{"compound": "CsLi4La4NbO10", "space_group": "P2_1", "method": "ML-r2SCAN", "compression modulus [GPa]": 92}
{"compound": "LiF (100)/Sr3V2O8 (01-12)", "method": "ML-r2SCAN+rVV10 with HSE06 band edges", "valence band lineup (LiF measured from Sr3V2O8) [eV]": -2.4}